ML-r2SCAN meta-GGA gives Bi₂MoRh₆ (space group P6₃mc) a bulk modulus of 174 GPa.
ML-r2SCAN meta-GGA gives WMn₃Al₂ (space group P4/mmm) a bulk modulus of 122 GPa.